Surrogate-model predictions for materials that may not exist

When hexagonal yttrium molybdenum aluminum carbide YMo2AlC2 (space group P6_3/mmc) is calculated with ML-DFT (r2SCAN), the width of the widest forbidden frequency range between phonon bands is 180 cm-1.

We ran ML-r2SCAN+rVV10 on monoclinic ErTeI (space group P2_1/c) and found that its width of the widest forbidden frequency range between phonon bands is 3 cm-1.

We ran ML-DFT (r2SCAN) on orthorhombic PdGeS2 (space group Pmmm) and found that its width of the widest forbidden frequency range between phonon bands is 18 cm-1.

When KMgH3 (space group Pnma) is calculated with ML-DFT (r2SCAN), the width of the widest forbidden frequency range between phonon bands is 161 cm-1.